Learned estimates of DFT results for known or invented materials (not calculations).

* MnMoPd6Si4V2 (P-3c1, No. 165): ML-r2SCAN net magnetic moment 0.00 μB per atom
* Ga4Ti3O12 (P-1): ML-r2SCAN ionic permittivity 26
* MnNi3Pd2 (Cmmm, No. 65): ML-r2SCAN resistivity times mean free path 10 ×10⁻¹⁶ Ω m²
* CaCl3F3GaNa (P-31c, No. 163): ML-r²SCAN+SOC valence spin splitting 0.0 meV
* NiSr2 (P-3m1, No. 164): ML-r²SCAN+rVV10 lowest plasmon 6 eV
* K2Pd(SeO4)2 (P-1): ML-r2SCAN electron polaron binding 260 meV
* O6P2S (P21212, No. 18): ML-r²SCAN+rVV10 and r²SCAN largest longitudinal e 0.1 C/m²
* CaCeF11K3Sr (P-4, No. 81): ML-r2SCAN gap slope with pressure 18 meV/GPa
* Br2Cl4K2Pu (P21, No. 4): ML-r²SCAN+rVV10 shifted to the HSE06 gap refractive index at long wavelengths 1.8
* Cu2LaZn (P63/mmc, No. 194): ML-r2SCAN interband ε2 (1 eV) 29
* Cu2Hf10S4Te7W3 (P1, No. 1): ML-r2SCAN largest atomic moment 0.19 μB
* In3MgPd4 (R3, No. 146): ML-r2SCAN states at the Fermi level 0.37 per eV per atom
* Fe2LaMg2N2Si2 (C2/m, No. 12): ML-r2SCAN transverse sound speed 3.8 km/s
* SrRh2P2 (I4/mmm), (001) surface: ML-r2SCAN tensile surface stress averaged over directions 0.9 N/m
* O6RbRhSb (P42nm, No. 102), T = 300 K: ML-r²SCAN+U lattice thermal conductivity in 100 nm grains 3.2 W/(m K)
* Lu2Th(CN2)5 (Pmmm): ML-r2SCAN estimated least direct gap 3.4 eV
* GaLaSr4Te10Y2 (P-1, No. 2): ML-r²SCAN+rVV10 shifted to the HSE06 gap onset of direct absorption at 10 per μm 2.6 eV
* InTa3 (P4/mmm, No. 123): ML-r²SCAN+rVV10 states at Fermi level 0.53 per eV per atom
* BCa2Ir6Si (R-3m, No. 166): ML-r2SCAN density 13 g/cm³
* STe2Y2 (Immm, No. 71): ML-r²SCAN+rVV10 distance to the next conduction band 1.5 eV
* AgP2S3Sc6 (C2/m, No. 12): ML-r2SCAN mean sound speed 4.0 km/s
* Np3Se4 (I-43d, No. 220): ML-r2SCAN resistivity times mean free path 65 ×10⁻¹⁶ Ω m²
* Bi2LiO6Sr2 (P21, No. 4): ML-r2SCAN elastic constant (C11) 122 GPa
* O3SnTi (P21/m, No. 11), Cl on the O site (ClO), growth conditions most conducive to defect formation: ML-r²SCAN+rVV10 with HSE06 band edges (remark: further charges may be stable) formation energy with Fermi level at valence band top (charge +1) -0.3 eV
* Co3H18Mn2O18Pt4 (P4/mmm, No. 123): ML-r²SCAN+U+rVV10 elastic constant (C12) 59 GPa
* Be3Cl23Mn4Tl9 (P-4m2, No. 115): ML-r²SCAN+U+rVV10 estimated band gap with spin-orbit coupling 3.4 eV
* ZrPd3 on Si(110), with segregated Te: ML-r²SCAN with HSE06 band edges (remark: this method failed a lab check) hole barrier 0.8 eV
* H2O4S (P212121, No. 19): ML-r²SCAN+rVV10 mean sound speed 2.6 km/s
* Al11IrSr (C2/m, No. 12): ML-r2SCAN bulk over shear modulus 1.9
* AlLa3Ru3 (Cmcm, No. 63): ML-r2SCAN states at Fermi level 0.60 per eV per atom
* Ca2Cu4Ni12As9P3 (P-3m1): ML-r2SCAN interband ε2 (1 eV) 27
* F4IrO (P21/c, No. 14): ML-r²SCAN+rVV10 estimated least direct gap slope with log volume 0.2 eV